Predictions of a model fitted to DFT for real and hypothetical materials (not simulated directly):

| Compound | Symmetry | Case | Theory | Remark | Result |
|---|---|---|---|---|---|
| Hf15Cu5Pd8Rh12 | I4mm, No. 107 | - | ML-r²SCAN | - | bare intraband plasma frequency ħω_p 2.98 eV |
| Rb3BO3 | P21/c, No. 14 | - | ML-r²SCAN | - | DOS effective mass md* of the conduction band 0.49 mₑ |
| PdGeF4 | Amm2, No. 38 | - | ML-r²SCAN | - | single-crystal elastic constant C11 65 GPa |
| Cd3BeTe4 | I-42m, No. 121 | temp. 300 K | ML-r²SCAN+rVV10 | - | volumetric heat capacity at constant volume 1.25 MJ/(m³ K) |
| Gd7InSi6O24 | Pc, No. 7 | - | ML-r²SCAN | - | energy by which FM order is favored over the best competing order -1 meV per magnetic atom |
| ScGa | I41/amd | - | ML-r²SCAN | - | maximum ρλ over the transport axes 25.0 ×10⁻¹⁶ Ω m² |
| La2ZrRh4As3 | P-4m2, No. 115 | - | ML-r²SCAN | - | DOS at the Fermi level 0.592 per eV per atom |
| Zr2GaC MAX phase | - | - | ML-r²SCAN | - | minimum plasma frequency 2.08 eV |
| AlTaVO6 | P42nm | - | ML-r²SCAN+U and HSE06 | - | vibrational frequency with the highest IR intensity 273 cm⁻¹ |
| K2Mn3Br2Cl6 | P4/mbm | - | ML-r²SCAN+U | - | glass limit of κ_lat 0.526 W/mK |
| Mg6BeB2 | P31m, No. 157 | - | ML-r²SCAN | - | vibrational contribution to the free energy at 1000 K -251 meV/atom |
| C18H18Bi2Cl6S4 | P-1 | - | ML-HSE | - | predicted Eg^dir (with SOC) 2.67 eV |
| Ce2O2IF | P4mm, No. 99 | - | ML-r²SCAN+U shifted to the HSE06 gap | - | birefringence Δn at long wavelengths 0.065 |
| PtCu2Sn4 | R-3m, No. 166 | - | ML-r²SCAN | - | single-crystal elastic constant C11 138 GPa |
| Ta2Mo3 | P4/mmm, No. 123 | - | ML-r²SCAN | - | bulk modulus 248 GPa |
| Ni5Sc | Cmmm, No. 65 | - | ML-r²SCAN | - | vibrational contribution to the free energy at 1000 K -337 meV/atom |
| C7H6FPS | P-1 | - | ML-r²SCAN | - | r2SCAN-calculated gap in the absence of spin-orbit effects 3.40 eV |
| SrLaRh4 | F-43m, No. 216 | - | ML-r²SCAN | - | bulk modulus 132 GPa |
| Mg6Nb3V3N8 | P-4, No. 81 | - | ML-r²SCAN+rVV10 | - | ν 0.242 |
| LaScAl2Sn4Se10 | P1 | - | ML-r²SCAN + spin-orbit coupling | - | bandgap (r2SCAN, SOC included) 1.37 eV |
| La2Pd12Ag7 | P-3, No. 147 | - | ML-r²SCAN | - | calculated density 10.5 g/cm³ |
| LaSrGe3 | Cmcm, No. 63 | - | ML-r²SCAN | - | maximum ρλ over the transport axes 47.2 ×10⁻¹⁶ Ω m² |
| Sn4SiTe6 | Cc, No. 9 | - | ML-r²SCAN+rVV10 shifted to the HSE06 gap | - | index of refraction n for 589 nm light 3.96 |
| NaHf2VCl11 | C2/m | - | ML-r²SCAN+U shifted to the HSE06 gap | - | Abbe number 22.3 |
| NiCu2O2(TeO4) | P21/c, No. 14 | - | ML-r²SCAN+U | - | m*h,∥c 8.0 mₑ |
| Ca2MgMn2 | C2/c, No. 15 | - | ML-r²SCAN | - | density of states at the Fermi energy including spin-orbit interaction 0.630 per eV per atom |
| MgHg2Se3 | Imm2, No. 44 | Ba substitutional on Hg (Ba_Hg), defect formation energy minimized over growth conditions | ML-r²SCAN+rVV10 with HSE06 band edges | further charges may be stable | defect formation energy at the valence band maximum (q = 0) 1.33 eV |
| Sr3Gd4O9 | R-3, No. 148 | temp. 300 K | ML-r²SCAN | - | 100 × κC/(κP + κC) 15.5 |
| Sm5YHf3ZnGa6Ru4 | R3m, No. 160 | - | ML-r²SCAN | - | reflectivity for light of wavelength 650 nm 53.2 % |
| K2LaCu3O7 | P4mm, No. 99 | - | ML-r²SCAN | - | minimum plasma frequency 0.17 eV |
| KBa8Cu8P8 | P2/m, No. 10 | - | ML-r²SCAN+rVV10 | - | ε″ (interband, 5 eV) 6.54 |
| La4Ir7Sb6 | Im-3m, No. 229 | - | ML-r²SCAN | - | reflectivity for light of wavelength 633 nm 48.8 % |